Rough figures, taken from calculations and perturbed at random.

With the approximate r²SCAN (Ansatz, on VASP's structure, force limit: 0.01) functional, the segregation energy from the bulk for C for Si in the film (site 12, with 8 Ti and 1 Si as neighbours) at a contact of amorphous Ti0.50Si0.50 on Si, sample 18 works out to about 0.23 eV.
For Si-site Sb at the junction of amorphous Ti0.50Si0.50 with Si (sample no. 7, layer 1, site no. 3, local environment: 4 Ti, 2 Si), approximate r²SCAN (VASP, unrelaxed, k points: 4, spin orbit: False) gives the segregation energy from the bulk as -1.3 eV.
Our approximate HSE06+SOC estimate of the segregation energy from the bulk for the antimony dopant replacing silicon at site 4 of atomic plane 3 (coordinated by 4 Si) at the interface between silicon and amorphous Co0.50Si0.50, sample 2 is about -0.76 eV.
The segregation energy from the bulk for substitutional As on Si site 5 (7 Ti and 1 Si neighbors) in the film of the amorphous Ti0.50Si0.50/Si contact (sample 4), according to approximate HSE06 (Ansatz, unrelaxed), is about -0.9 eV.
Property: segregation energy from the bulk; system: Ga for Si in plane 2 (site 1, with 4 Si as neighbours) at a contact of amorphous Ti0.50Si0.50 on Si, sample 23; approximate r²SCAN (VASP, relaxed, force limit: 0.01) value: -0.39 eV.
